## Be3Ti/SiO2 interface
ML-DFT (r2SCAN) results
remark: a learned potential made the glass; this method failed a lab check
Φm,eff: 3.8 eV

## cubic AlAs (110)/cubic SrSnO3 (110) heterojunction, lattice match 4
ML-r2SCAN+rVV10 with HSE06 band edges results
valence band lineup (AlAs measured from SrSnO3): 2.8 eV

## Ta0.8Ti0.2O2.06N0.23/SiGe gate stack
ML-r2SCAN with hybrid band edges results
remark: a learned potential made the glass; this method failed a lab check
conduction band offset (CBO, Ta0.8Ti0.2O2.06N0.23 relative to SiGe): 0.7 eV

## interface between RuAl (110) and CaMoO4 (112)
ML-r2SCAN+rVV10 with HSE06 band edges results
Schottky barrier Φn: 0.7 eV

## orthorhombic Zn2SnO4 (100) [spinel (110)]/cubic SrTe (100) heterojunction, lattice match 2
ML-r2SCAN+rVV10 with HSE06 band edges results
valence band lineup (Zn2SnO4 measured from SrTe): -2.2 eV

## orthorhombic potassium trivanadate in Ibam, orthorhombic, (011) face
an ML model of the study of adsorption in HSE06 (starting from r2SCAN's structures) results
adsorption energy E_ads of CO calculated with the HSE06 hybrid functional: -0.2 eV

## Zr0.8Mg0.2O1.8/InAs gate stack
ML-r2SCAN with hybrid band edges results
remark: a learned potential made the glass; this method failed a lab check
conduction band offset (CBO, Zr0.8Mg0.2O1.8 relative to InAs): 3.0 eV

## ZnZr3W8 in R3m
ML-DFT (r2SCAN) results
predicted energy gap: 0.0 eV

## CdTe (110) covered by Y
ML-DFT (r2SCAN) results
interface energy: -2.1 J m-2

## orthorhombic Sm3Mg4Al4 in Immm, orthorhombic, (001) face
ML-DFT (r2SCAN) results
work function φ: 3.3 eV

## triclinic WO(SO4) in P-1, triclinic
ML-r2SCAN+U results
hole mass: 0.9 m0

## NaCl-type KI (100)/tetragonal ZnGa2S4 (100) heterojunction
ML-r2SCAN+rVV10 with HSE06 band edges results
valence band lineup (KI measured from ZnGa2S4): 1.8 eV

## WGe2 on InAs(001)
ML-DFT (r2SCAN) results
interface energy: 1.3 J m-2

## trigonal Mg3Sc9In7N18 in P-31m, trigonal, (0001) face, from the bulk band edges
ML-hybrid DFT (HSE06) results
E_vac − E_VBM: 4.4 eV

## Zn2TiWO6 in R3
ML-r2SCAN+U results
me*: 2.3 m0

## monoclinic Nd7Mn8AsO32 in P2/m, monoclinic
ML-r2SCAN+U results
me*: 7 m0

## Ni(OH)2 homobilayer
ML-r2SCAN+rVV10 results
remark: this method failed a lab check
interlayer separation energy: 0.64 J m-2

## Cs2Sc2US6 in C2/m
ML-hybrid DFT (HSE06) results
predicted energy gap: 2.6 eV

## interface of AlSb0.75As0.25 with Al0.75In0.25As, strained to InP (001)
ML-HSE06 with spin–orbit coupling results
remark: this method failed a lab check
valence band lineup (AlAs0.25Sb0.75 measured from In0.25Al0.75As): 0.6 eV

## rhombohedral CsHfReN4 in R-3m, rhombohedral
ML-DFT (PBEsol) results
predicted energy gap: 1.8 eV

## Nb3Mo/Al2O3 interface
ML-DFT (r2SCAN) results
remark: a learned potential made the glass; this method failed a lab check
Φm,eff: 3.9 eV

## amorphous La51Si8Fe31Te10
ML-r2SCAN+rVV10 results
remark: a learned potential made the glass
energy of formation ΔEf: -0.3 eV atom⁻¹

## tetragonal CaRh2Se4 in P42/m, tetragonal
ML-r2SCAN and HSE06 results
εs: 18

## non-crystalline (Al2O3)0.562(TiO2)0.438
ML-DFT (r2SCAN) results
remark: a learned potential made the glass
static k value: 13